Surrogate-model predictions (not simulated directly)

monoclinic CoGa2SiO4 (P21) by ML-r2SCAN+U and HSE06 => ε_s 10.6
orthorhombic CaMg3O4 (Cmmm) by ML-r2SCAN => ε_s 13.2
tetragonal Al4Zr3O12 (P4/nbm) by ML-r2SCAN => ε_s 15.9
orthorhombic KZnSnO3(OH) (P212121) by ML-r2SCAN => ε_s 8.2
orthorhombic KGeCl3·2H2O (Pcca) by ML-r2SCAN+U and HSE06 => ε_s 8.4
cubic La14Mn7GeSe2S28 (Fd-3m) by ML-r2SCAN and HSE06 => ε_s 14.8
orthorhombic Sr2VSbO6 (Cmc21) by ML-r2SCAN and HSE06 => ε_s 10.0
monoclinic MoO3 (P21/c) by ML-r2SCANh => ε_s 39.9
cubic Cu8Fe4Sc4Sn2O21 (P213) by ML-r2SCAN and HSE06 => ε_s 13.7
orthorhombic CdTe2 (Pnnm) by ML-r2SCAN and r2SCAN+rVV10 => ε_s 20.7
tetragonal AgFe2InTe4 (I-42m) by ML-r2SCAN+rVV10 and PBEsol+U => ε_s 12.8
tetragonal C10H11CdNO8 (I-42m) by ML-r2SCAN+rVV10 and HSE06 => ε_s 4.39
monoclinic HfIrSe2OF3 (C2/c) by ML-r2SCAN+rVV10 and HSE06 => ε_s 14.2
tetragonal MgSc6NiGe2N10 (P4mm) by ML-r2SCAN => ε_s 35.4
orthorhombic SiBCP (Pmm2) by ML-r2SCAN => ε_s 10.4
tetragonal LiAcNH (P4/nmm) by ML-r2SCAN => ε_s 31.7
triclinic Sr2ZnAsP (P1) by ML-r2SCAN and r2SCAN+rVV10 => ε_s 16.7
cubic HoInF6 (Fm-3m) by ML-r2SCAN0 => ε_s 5.15
orthorhombic Sr3(BH4)3(BO3) (Cmc21) by ML-r2SCAN => ε_s 7.3
rhombohedral LiCuIn7O14H5 (R3m) by ML-r2SCAN => ε_s 13.6
orthorhombic K2MnS2 (Ibam) by ML-r2SCAN+rVV10 and HSE06 => ε_s 6.8
cubic Ba2GdPuO6 (Fm-3m) by ML-r2SCANh => ε_s 27.6
rhombohedral LiLaZnAs2O8 (R3) by ML-r2SCAN => ε_s 13.4
monoclinic MgCrO4 (C2/m) by ML-r2SCAN => ε_s 7.6
monoclinic AuInTe2 (C2/c) by ML-r2SCAN => ε_s 13.7
tetragonal MnCrPO6 (P42nm) by ML-r2SCAN+U and HSE06 => ε_s 13.8
trigonal Li5Nb5MoO18 (P3) by ML-r2SCANh => ε_s 32.7
monoclinic BaGe2O4 (P21/c) by ML-HSE06 => ε_s 9.9
Mg5Ag2Sb4 (I-4) by ML-r2SCAN => ε_s 21.8
Tl2SiSe3 (P-1) by ML-r2SCAN and r2SCAN+rVV10 => ε_s 19.6
monoclinic PbPSeOF (C2/m) by ML-HSE06+D3 => ε_s 21.6
CaHg2O3 (C2) by ML-r2SCAN => ε_s 10.0